Estimates, from a fitted model

# ML-estimated Debye temperature θ_D [K]; ML-estimated thermal conductivity [W/(cm K)]; ML-estimated shear modulus μ [GPa]; ML-estimated incompressibility [GPa]
Ga₅Pt | 291 0.23 44 95
Fe₀.₁Re₀.₉ (space group P6₃/mmc) | 398 0.27 170 363
ErTi₂ | 258 0.11 32 75
La₀.₇₅Tb₂.₂₅Pt₁.₈₉Ge₇ | 275 0.11 44 107
SmSeS | 271 0.017 39 74
Nd₂Fe₂Al | 244 0.040 27 65
Sr2CuTe0.06W0.94O6 (space group I4/m) | 361 0.026 57 140
WB3.948Nd0.252 | 670 0.28 200 258
Nb₀.₃₉Ta₀.₆₁ | 254 0.49 56 185
Ti₂Al₀.₆₉Sn₀.₃₁C (space group P6₃/mmc) | 630 0.29 110 145
LaSi₃Au | 358 0.25 52 107
AgLaCr₂O₈ | 311 0.015 26 84
Na0.53Ca0.47Fe3Ru4O12 | 525 0.050 76 208
Tb₀.₈Dy₀.₂ | 168 0.075 22 39.0
Sr3Au4Pd13 | 258 0.38 48 129
Ag₃GaIn₂Te₆ | 165 0.011 15 37.1